Predictions of a model fitted to DFT for materials that may not exist:

NiZn2O3 (P6_3mc, #186), (11-20)-oriented surface | ML-DFT-r2SCAN | surface energy: 1.18 J/m²
Ta3Se4 (P6_3/m, #176), (21-30)-oriented surface | ML-DFT-r2SCAN | surface energy: 0.73 J/m²
Pt2ZrSe4 (R-3m, #166), (0001)-oriented surface | ML-r2SCAN+rVV10 | surface energy: 0.19 J/m²
Nd6OsTe2 (P-62m, #189), (20-21)-oriented surface | ML-DFT-r2SCAN | surface energy: 0.75 J/m²
B2As3Au2C (P2/m, #10), (1 0 0)-oriented surface | ML-DFT-r2SCAN | surface energy: 0.31 J/m²
WNb (P4/nmm), (111) surface | ML-DFT-r2SCAN | surface energy: 3.11 J/m²
Sr2Zr2Cr3Cu2Se10 (Cmcm, #63), (1 0 0)-oriented surface | ML-DFT-r2SCAN | surface energy: 0.62 J/m²
Pt2Sn2In (P-3m1, #164), (0001)-oriented surface | ML-DFT-r2SCAN | surface energy: 0.65 J/m²
ZnS5 (P-3m1, #164), (11-23)-oriented surface | ML-r2SCAN+rVV10 | surface energy: 0.22 J/m²
CaLaAgSeTe2 (R3m), (11-20) surface | ML-DFT-r2SCAN | surface energy: 0.55 J/m²
Mg2Au3 (I4/mmm, #139), (1 1 0)-oriented surface | ML-DFT-r2SCAN | surface energy: 0.87 J/m²
HoV2WClO6 (C2/m, #12), (1 1 0)-oriented surface | ML-DFT-r2SCAN | surface energy: 1.06 J/m²